Task: estimate the ML-r2SCAN+rVV10 result for KCl(001) (rock salt structure) with a Cu3Au(111) overlayer (remark: this method failed a lab check).
Answer: ideal work of separation 0.39 J/m²